Neural-network predictions for real and hypothetical materials (not calculations).

[ML-r2SCAN meta-GGA] Sr2CaIrPt6 (space group P21/c): phonon free energy at 200 K = -14 meV per atom
[ML-r2SCAN meta-GGA] orthorhombic Co5Ni5RuRh5 (space group Cmmm, No. 65): net magnetization = 1.20 T
[ML-r2SCAN meta-GGA] hexagonal Sr9AlSi13Ir6Pd6W3 (space group P-6m2, No. 187): resistivity–mean free path product along the best axis = 20 ×10⁻¹⁶ Ω m²
[ML-r²SCAN+rVV10] triclinic Ba3Sr6Mg7Zn3Cu4Sb14 (space group P-1, No. 2): heat capacity per unit mass at constant volume and 298 K = 0.27 J/g·K
[ML-r2SCAN meta-GGA] ScZn4Ge2 (space group P42/mnm): ε_2 at 0.5 eV excluding the intraband (Drude) term = 47
[ML-r2SCAN meta-GGA] monoclinic AgZn4Sn3 (space group C2/m, No. 12): Pugh's ductility index (B/G) = 3.2
[ML-r²SCAN+rVV10 with HSE06 band edges] trigonal BaMg2P2(10-11) on top of cubic BaSe(100), fit 2: conduction band offset E_c(BaMg2P2) − E_c(BaSe) = 0.0 eV
[ML-r2SCAN meta-GGA] monoclinic Hf3Pd7 (space group C2/m, No. 12): ε_1 at 633 nm = 13
[ML-r²SCAN+rVV10 shifted to the HSE06 gap] tetragonal LiRuCl2F4 (space group P-421m, No. 113): optical birefringence (λ → ∞) = 0.13
[ML-r2SCAN meta-GGA] cubic CaLiAuGa (space group F-43m, No. 216): electrical resistivity times electron MFP = 11 ×10⁻¹⁶ Ω m²
[ML-r2SCAN meta-GGA] triclinic Ca7Cu2Sn2Rh2Au2 (space group P1, No. 1): minimum plasma frequency = 1.8 eV
[ML-r²SCAN shifted to the HSE06 gap] tetragonal NaAcMo2O8 (space group I-4, No. 82): ideal solar cell efficiency η (thickness L = 0.5 μm, direct absorption) = 0 %
[ML-r²SCAN+rVV10] La3AgN (space group Pm-3m): average speed of sound = 2.4 km/s
[ML-r²SCAN+U] monoclinic Sr6TlCr(AsO3)6 (space group Cc, No. 9): bulk modulus = 50 GPa
[ML-r2SCAN meta-GGA] rhombohedral trimagnesium diphosphide (space group R-3c, No. 167): electron mass parallel to the c-axis = 0.5 m0
[ML-r²SCAN+rVV10] orthorhombic RbH2SeI (space group Pmma, No. 51): conduction-band density-of-states effective mass = 0.4 m0
[ML-r2SCAN meta-GGA] tetragonal Rh2PdSb (space group P4/mmm, No. 123): plasmonic quality factor −ε_1/ε_2 at 633 nm = 0.1
[ML-HSEsol] Rb5K19O12 (space group P-62m): estimated minimum direct band gap = 2.6 eV
[ML-r2SCAN meta-GGA] Y2SnS4 (space group P212121): phonon free energy at 298 K = -22 meV per atom
[ML-r2SCAN meta-GGA] orthorhombic Au4In2GaSb (space group Fmmm, No. 69): ε_2 at 3 eV excluding the intraband (Drude) term = 6.1
[ML-HSE06 hybrid DFT] tetragonal Sr2ZrSiO6(100) surface (space group I4/m, No. 87), from the bulk band edges: EA = 1.7 eV
[ML-r2SCAN meta-GGA] monoclinic CaCr2Se4 (space group P2/m, No. 10): effective hole mass for density of states calculations = 1.1 m0
[ML-r2SCAN meta-GGA] In2Ga4GeBi2W18 (space group Pmm2): absorption cross section per unit volume of a small sphere in water from 400 to 700 nm = 10 μm²/μm³
[ML-r²SCAN+rVV10] tetragonal LaCeSe (space group P-421m, No. 113): visible light transmission (VLT) through a 10 nm film = 39 %